# Values estimated by a neural network for possibly hypothetical materials (not first-principles results)

When Co$_{15}$Pd$_2$Rh$_2$ (#82) is calculated with ML-r2SCAN, the bulk modulus K is 208 GPa.
We ran ML-r2SCAN with HSE06's shift on amorphous Si34P66 (remark: a learned potential made the glass; this method failed a lab check) and found that its predicted E$_{Tauc}$ is 1.79 eV.